Approximate values from a learned model for known or invented materials:

Formula	Symmetry	Case	Method	Remark	Result
triclinic Li4Al3Ge3Nb5S25	P1	-	ML-r²SCAN	without LO-TO splitting	highest-frequency Γ mode without LO–TO splitting 528 cm^-1
SnPdSb2	P4/nmm	(001) surface	ML-r²SCAN	-	work function φ 4.5 eV